Throughout this document, values are a machine-learned model's estimates of what the named functional would produce, not calculations or measurements. Some random noise has been added.

Estimated relaxed work of adhesion for an interface holding S impurities at 6.2e14 cm⁻² between Au(111) and HfN(110) (rock salt structure) (remark: not checked against measurements) (ML-r2SCAN): 0.15 J/m2.
We consider a layer of W(110) on a substrate of IrO2(100) (rutile structure) with 11.8 atoms/nm² of H sandwiched between them (remark: this method has passed no lab check, and failed one on pairs that react), for which the ML-r2SCAN+rVV10 relaxed film-substrate work of separation is about 3.4 J/m².
Result for SiC(11-20) (4H structure) covered first with a sheet density of 6.5e14 C atoms per cm² and then with Sn(100) (remark: not checked against measurements), ML-r2SCAN level, relaxed work of separation (cost per unit area of detaching the film, with the impurity on the more favourable face): 1.2 J/m².
The relaxed interfacial work of separation obtained with ML-r2SCAN+rVV10 for Ag(111) on α-cristobalite-type SiO2(111) with 2.9 atoms of B per square nanometre where the two meet (remark: this method failed a lab check: a work of adhesion's change between two substrates) is about 0.72 J/m2.
For reference, the ML-r2SCAN+rVV10 work of separation after relaxation for the Ru(0001)/Si-ended X1 oxyorthosilicate-type La2SiO5(010) interface after the addition of C at 1.6 atoms per nm² (remark: this method failed a lab check: a work of adhesion's change between two substrates) is 1.1 J/m2.
For reference, the ML-r2SCAN work of separation for the Fe(110)/O-ended delafossite-type PdCoO2(0001) junction incorporating 5.8 atoms of Si per square nanometre (remark: not checked against measurements) is 2.8 J/m2.
For an overlayer of Tl(0001) on CoSi(001) (FeSi structure) with 4.2e14 atoms/cm² of B at the buried interface (remark: not checked against measurements), ML-r2SCAN gives the film-substrate work of separation (including relaxation, with the impurity remaining on the surface where it is more stable) as 1.0 J/m².
For Ir(001) bonded to bismite-type Bi2O3(010) with H at a coverage of 1/4 ML in between (remark: this method failed a lab check: a work of adhesion's change between two substrates), we find the ML-r2SCAN+rVV10 relaxed work of adhesion to be 1.5 J/m2.
Note that the ML-r2SCAN+rVV10 work of separation (relaxed separated slabs minus the joined interface, per unit area, with the impurity on its preferred side) for Ru(0001) deposited over 3.4e14 atoms/cm² of F on β-silicon nitride-type Si3N4(10-10) (remark: this method failed its lab check) is 0.4 J/m2.
The relaxed adhesion energy (work per area to split the interface, minimized over which surface keeps the impurity) obtained with ML-r2SCAN for litharge-type SnO(001) covered first with Cl at a coverage of 1.33 ML and then with Na(110) (remark: not checked against measurements) is 0.5 J/m2.
For a system consisting of a film of Sb(0001) on CaF2(111) (fluorite structure) with Cl at an areal density of 7.9 nm^-2 at the interface (remark: this method failed a lab check: a work of adhesion's change between two substrates), the ML-r2SCAN+rVV10 interfacial work of separation (both surfaces relaxed, impurity retained by the one that binds it more strongly) is 0.4 J/m².
With ML-r2SCAN, the relaxed adhesion energy (work per area to split the interface, minimized over which surface keeps the impurity) for the Sn(100)/MoO2(-101) (tugarinovite structure) boundary decorated with 0.67 ML of S (remark: not checked against measurements) is about 0.3 J/m².
